Rough figures, taken from calculations and perturbed at random

When the N self-interstitial adjacent to an Y-on-Al substitution in AlN is calculated with approximate HSE06, the E_bind (Y(Al)[0] + Nᵢ[+] -> (Y(Al)–Nᵢ)[+], isolated defects minus complex) is 0.24 eV. When vacancy-assisted diffusion of substitutional Sb on Si sites in SiC [P6₃mc] (4H, charge state -2, unpaired electrons: 1) is calculated with approximate r²SCAN, the migration barrier at least along [1 2 0] is 2.76 eV. When a Ti-on-Hf substitution adjacent to a La-on-Hf substitution in HfZrO₄ [Pc] (ordered arrangement of the alloy atoms) is calculated with approximate HSE06, the triple acceptor level (2-/3-) above Ev is 5.38 eV. When a Zn-on-Ga substitution adjacent to an Al-on-Ga substitution in β-Ga₂O₃ [C2/m] is calculated with approximate HSE06, the E_bind (Al(Ga)[0] + Zn(Ga)[+] -> (Al(Ga)–Zn(Ga))[+], isolated defects minus complex) is -0.35 eV. We ran approximate HSE06 on N migration by the interstitial mechanism in ZnTe [F-43m] (zinc-blende, charge 0, unpaired electrons: 1) (remark: The search reached its limit of time before it had tried every likely hop, so a lower path is likelier than usual) and found that its 3D migration barrier is 0.56 eV. We ran approximate HSE06 on Se on S's site next to Ti on Mo's site in 2H-MoS2 [P63/mmc] and found that its E_bind (Se(S)[0] + Ti(Mo)[0] -> (Se(S)–Ti(Mo))[0], isolated defects minus complex) is 0.13 eV. We ran approximate r²SCAN on Sn migration by the interstitial mechanism in MgO [Fm-3m] (rock-salt, charge +4) and found that its 3D migration barrier is 3.2 eV. We ran approximate HSE06 on a Sr-on-Hf substitution adjacent to a Ca-on-Hf substitution in monoclinic HfO₂ (remark: the host may rearrange around Ca_Hf–Sr_Hf(0); the host may rearrange around Ca_Hf(0); the host may rearrange around Sr_Hf(0)) and found that its E_bind (neutral defects, isolated defects minus complex) is 0.43 eV. When F on O's site next to S on O's site in α-quartz SiO2 [P3221] is calculated with approximate HSE06 (remark: F_O–S_O(+1) has rearranged away from the named sites), the E_bind (F(O)[+] + S(O)[0] -> (F(O)–S(O))[+], isolated defects minus complex) is 0.39 eV. When La diffusing interstitially in SiGe [F4̄3m] (ordered zinc-blende, charge state +3) is calculated with approximate HSE06 (remark: In r2SCAN, at the highest saddle, a mostly empty level lies below the host's valence edge, so the defect may not quite hold this charge there; At the highest saddle the closed shell isn't the lowest electronic state), the 3D migration barrier is 1.42 eV. When Au diffusing interstitially in CaF₂ [Fm3̄m] (fluorite-type, charge state +1) is calculated with approximate r²SCAN, the 3D migration barrier is 1.18 eV. When the Ga vacancy adjacent to a Mg-on-Ga substitution in GaN is calculated with approximate HSE06 (remark: Mg_Ga–v_Ga(-4) may not be converged; Mg_Ga–v_Ga can rearrange into a lower defect), the E_bind (Mg(Ga)[-] + V(Ga)[3-] -> (Mg(Ga)–V(Ga))[4-], isolated defects minus complex) is -1.7 eV. When the O vacancy adjacent to a Nb-on-Zr substitution in baddeleyite (ZrO₂) is calculated with approximate HSE06, the donor level (+/0) above Ev is 4.26 eV. When N on O's site next to Y on Ge's site in alpha-quartz GeO2 [P3121] is calculated with approximate HSE06 (remark: N_O–Y_Ge(+3) can rearrange into a lower defect; N_O–Y_Ge(+3) may not be converged; N_O–Y_Ge can rearrange into a lower defect; a lower state of N_O–Y_Ge(+3) may be missing; the host may rearrange around N_O(+2); Y_Ge can rearrange into a lower defect; the host may rearrange around Y_Ge(+2); a lower state of Y_Ge(+2) may be missing), the E_bind (Fermi level at the host's own trapped hole's level, isolated defects minus complex) is 1.94 eV. When an O-on-N substitution adjacent to a C-on-B substitution in hexagonal BN is calculated with approximate HSE06, the double donor level (2+/+) above Ev is 1.7 eV. We ran approximate HSE06 on an Al-on-In substitution in bixbyite In₂O₃ [Ia3̄] and found that its donor level (+/0) above Ev is 0.17 eV.